formula  symmetry  system  functional  remark  (0/1+) defect level above the top of the valence band [eV]
GeSe₂ (germanium(IV) selenide)  P3̄m1  substitutional Cl impurity at the Se site (Cl(Se))  ML-r²SCAN+rVV10 with HSE06 band edges  further charges may be stable  0.76